These calculated values have been blurred a little, so none is exact.

Question: For C on Si's site next to N on O's site in α-quartz SiO2 (P3221) (remark: C_Si–N_O(+2) has rearranged away from the named sites; the host may rearrange around C_Si–N_O(+1)), what is the transition level above valence band (+2/+1) in approximate r²SCAN? Answer: about 0.25 eV.
For Sb for Si in plane 4 (site 2, with 4 Si as neighbours) at a contact of amorphous Hf0.50Si0.50 on Si, sample 1, the approximate r2SCAN (VASP, relaxed) shift of the electron barrier is about -0.66 eV.
Our approximate r²SCAN estimate of the migration barrier (in all three dimensions) for diffusion of the Mg_{Nb}-V_{Nb} complex in Nb (niobium) is about 0.9 eV.
Next is substitutional Se on Si site 1 (3 Ge and 1 Si neighbours) in plane 2 of the a-Ti0.50(Si,Ge)0.50/Si0.5Ge0.5 contact (wide sample 1), where approximate r2SCAN (VASP, relaxed) puts the segregation energy from the bulk at -1.69 eV.
Question: For crystalline Hf3ScN4 on amorphous HfO2 (remark: a learned potential made the glass), what is the unrelaxed work of separation in approximate r²SCAN? Answer: 2.77 J/m².
If approximate HSE06 is used for the Si_{C}–B_{C} pair in 4H-silicon carbide, the resulting binding energy (positive if they attract) (Fermi level at the valence band's top) is about 1.36 eV.
Approximate r2SCAN+rVV10 with HSE06 band edges | PtTeS on HfS2 | electron barrier from the lower sheet into the upper | -0.13 eV
At the approximate r²SCAN level, the metastable transition level above valence band (+3/+2) for the N_{i}–S_{O} pair in m-hafnium oxide (remark: S_O–N_i(+3) can rearrange into a lower defect; S_O–N_i can rearrange into a lower defect; a level of S_O–N_i may be missing) is about 1.2 eV.
According to approximate HSE06, the transition level below conduction band (+7/+5) for the H_{i}–C_{O} pair in monoclinic HfZrO4 (HZO) (Pc, ordered alloy structure) (remark: the host may rearrange around C_O–H_i(+7); C_O–H_i(+7) may not be converged) equals 3.54 eV.
The predicted segregation energy at the deepest site for Ba in the Mo matrix (T = 650 K), using approximate r²SCAN, is about -3.1 eV.
[approximate HSE06] The transition level above valence band (+2/+1) for the Ta_{Hf}–Si_{Hf} pair in monoclinic HfZrO4 (HZO) (Pc, ordered alloy structure) is 1.00 eV.
Our approximate r²SCAN estimate of the transition level above valence band (+1/0) for the Ti_{Hf}–B_{Si} pair in tetragonal HfSiO4 (hafnium silicate) (I4_1/amd) (remark: the host may rearrange around B_Si–Ti_Hf(+1)) is about 0.1 eV.
The conduction offset (film less substrate) for the V2O5(001) [P2_1/m]/InN(0001)A [P6_3mc] interface, according to approximate r2SCAN+rVV10 with HSE06 band edges, is 1.38 eV.
The approximate HSE06 binding energy (positive if they attract) (between neutral defects) for the Cd_{Ga}–Cd_{Ga} pair in GaP (gallium phosphide) is about 0.3 eV.
The top of the highest hop in which the guest moves that approximate HSE06 assigns to diffusion of the S_{N}-V_{N} complex in hexagonal boron nitride (q = +2) (remark: The guest and the vacancy have formal charges of one sign, so they may repel, and be kept together only by the definition; At the highest saddle the closed shell isn't the lowest electronic state) is 3.95 eV.
